Machine-learning estimates, not calculations

Q: What does ML-hybrid DFT (HSE06) give for the Li-vacancy pair (Li_Hf–V_Hf) in monoclinic HfO2 (P21/c, no. 14) (remark: shallow levels aren't counted)?
A: The (7−/5−) CTL below the CBM is 2.8 eV.

Q: What does surrogate hybrid DFT (HSE06) give for the K-K pair (K_Al–K_Al) in wurtzite AlN (remark: shallow levels aren't counted)?
A: The (0/+) CTL below the CBM is 4.98 eV.